According to ML-r2SCAN meta-GGA, the (11-3) facet of samarium digermanate in #12 (from the bulk band edges) (remark: 4f levels left out) has an ionization potential of 7.05 eV.
According to ML-r2SCAN meta-GGA, LaRh2Si2 in I4/mmm has a resistivity at 300 K of 22.3 μΩ cm.